Predictions of a model fitted to DFT (not simulated directly)

We ran ML-DFT (r2SCAN) on a neutral In vacancy defect (v(In)) in ZnIn8Bi2 (Immm) (indium chemical potential at its upper limit) and found that its variation of the total magnetic moment is 0.0 μ_B.

When Ba8Zn24PdPt3 (Cm) is calculated with ML-DFT (r2SCAN) (remark: probably metallic, and in good metals electrons carry most of the heat), the κph,min is 0.42 W m⁻¹ K⁻¹.